Values estimated by a neural network for real and hypothetical materials:

ML-r²SCAN gives Ba3MgGeN4 (space group Pnna) (T = 300 K) a median MFP of heat-carrying phonons of 21.0 nm.

ML-r²SCAN gives CaGe2S4 (space group Pnma) (at 300 K) a median MFP of heat-carrying phonons of 22.8 nm.

ML-r²SCAN+rVV10 gives CdTlBSe3S (space group P1) (T = 300 K) a median MFP of heat-carrying phonons of 29.0 nm.

ML-r²SCAN predicts that Ba2SmOsO6 (space group Fm-3m) (T = 300 K) has a median MFP of heat-carrying phonons of 8.9 nm.

ML-r²SCAN gives HfZn2SnGeO8 (space group P-1) (at 300 K) a median MFP of heat-carrying phonons of 58 nm.

ML-r²SCAN+rVV10 gives Cd3SeTe2 (space group Fdd2) (T = 300 K) a median MFP of heat-carrying phonons of 120 nm.

ML-r²SCAN+U predicts that CoYO3 (space group R-3c) (at 300 K) has a median MFP of heat-carrying phonons of 4.8 nm.

ML-r²SCAN predicts that Cs3KCu2P2 (space group Pm) (at 300 K) has a median MFP of heat-carrying phonons of 8.8 nm.

ML-r²SCAN+U gives Sr4Ti3Al3Fe3O20 (space group P21/c) (T = 300 K) a median MFP of heat-carrying phonons of 30.7 nm.

ML-r²SCAN predicts that Al3O3P (space group P212121) (T = 300 K) has a median MFP of heat-carrying phonons of 86 nm.

ML-r²SCAN+rVV10 gives MgZn7Te8 (space group F-43m) (at 300 K) a median MFP of heat-carrying phonons of 311 nm.

ML-r²SCAN predicts that Na2CdSiS4 (space group Pmn21) (T = 300 K) has a median MFP of heat-carrying phonons of 37 nm.

ML-r²SCAN gives CaLaO2(OH) (space group P21/c) (T = 300 K) a median MFP of heat-carrying phonons of 20.0 nm.

ML-r²SCAN+U predicts that SrZnO3 (space group P21/m) (T = 300 K) has a median MFP of heat-carrying phonons of 24.4 nm.

ML-r²SCAN+rVV10 predicts that MgS3 (space group P21212) (T = 300 K) has a median MFP of heat-carrying phonons of 13.0 nm.

ML-r²SCAN predicts that La2Ge2C3N7 (space group C2/m) (T = 300 K) has a median MFP of heat-carrying phonons of 28.0 nm.

ML-r²SCAN predicts that K2CN4O5 (space group P21/c) (at 300 K) has a median MFP of heat-carrying phonons of 5.6 nm.

ML-r²SCAN+rVV10 predicts that Ba3OTe2 (space group Pnma) (at 300 K) has a median MFP of heat-carrying phonons of 16.6 nm.

ML-r²SCAN+rVV10 predicts that Cs2KSi3TeSe2 (space group P21) (at 300 K) has a median MFP of heat-carrying phonons of 8.5 nm.

ML-r²SCAN+rVV10 predicts that BaAl2Te4 (space group I-4) (at 300 K) has a median MFP of heat-carrying phonons of 13.7 nm.

ML-r²SCAN gives Sr9Ge3N2 (space group Pc) (T = 300 K) a median MFP of heat-carrying phonons of 10.9 nm.

ML-r²SCAN predicts that RbInTeF2 (space group P4/mmm) (T = 300 K) has a median MFP of heat-carrying phonons of 7.2 nm.

ML-r²SCAN+U predicts that RaMnTeO6 (space group P312) (at 300 K) has a median MFP of heat-carrying phonons of 27.1 nm.

ML-r²SCAN predicts that LiTmP4O12 (space group C2/c) (T = 300 K) has a median MFP of heat-carrying phonons of 27.8 nm.

ML-r²SCAN+rVV10 gives Na2Y3Zn8As9Se3 (space group P21/m) (T = 300 K) a median MFP of heat-carrying phonons of 19.6 nm.

ML-r²SCAN+U predicts that NaSmNiMoO6 (space group P21) (T = 300 K) has a median MFP of heat-carrying phonons of 44 nm.

ML-r²SCAN+rVV10 predicts that CuMnInSe3 (space group P-4) (T = 300 K) has a median MFP of heat-carrying phonons of 114 nm.

ML-r²SCAN predicts that Sr5Ru2O9Br2 (space group P63/mmc) (T = 300 K) has a median MFP of heat-carrying phonons of 10.3 nm.

ML-r²SCAN predicts that La2Fe2Se5 (space group Cmc21) (at 300 K) has a median MFP of heat-carrying phonons of 6.0 nm.

ML-r²SCAN+rVV10 predicts that Cs3Na2ZnGe2Se18S15 (space group P-1) (T = 300 K) has a median MFP of heat-carrying phonons of 11.8 nm.

ML-r²SCAN gives InH26Au7C24N16 (space group Cm) (T = 300 K) a median MFP of heat-carrying phonons of 9.8 nm.

ML-r²SCAN+rVV10 predicts that Ag2Pt3S4 (space group P21/c) (T = 300 K) has a median MFP of heat-carrying phonons of 14.4 nm.